Surrogate-model predictions

{"compound": "β-Ga2O3", "space_group": "C2/m", "system": "C on O's site next to Ta on Ga's site", "method": "ML-estimated HSE", "complex binding energy for C_O (q = -1) + Ta_Ga (q = +1) ⇌ (C_O-Ta_Ga) (q = 0) (energy released on pairing) [eV]": 1.79}